ML-r²SCAN+rVV10 predicts that Zn2OTe (I-42d) has a density of 6.05 g/cm³.